Values estimated by a neural network for known or invented materials (not calculations)

## CoAuTe2 [#160]
ML-r2SCAN+rVV10 results
estimated band gap: 0.00 eV

## Ag6AcBr8 [I4/mcm], neutral Br vacancy, Br-rich
ML-r2SCAN+rVV10 results
formation energy: 1.89 eV

## a-SnNbGeS (atomic ratio Sn:Nb:Ge:S = 44:16:21:19)
ML-r2SCAN+rVV10 results
remark: a learned potential made the glass
density: 5.74 g/cm³

## a-Ti–Zr–La–O (12.3 at.% Ti, 12 at.% Zr, 10.9 at.% La and 64.9 at.% O)
ML-r2SCAN+rVV10 results
remark: a learned potential made the glass
formation energy: -3.62 eV/atom

## Sc4Ir3Mg [I4/mmm], (100) surface
ML-r²SCAN results
work function: 3.85 eV

## Ru2IrO5 [#12]
ML-r²SCAN results
estimated band gap: 0.00 eV

## Sr4As2S [#122], Sr and As on each other's sites, charge: 0
ML-r2SCAN+rVV10 results
energy to exchange two nearby atoms: 6.63 eV

## Si2P2H7 [#2]
ML-DD-RSH-CAM with spin-orbit coupling results
estimated band gap: 5.27 eV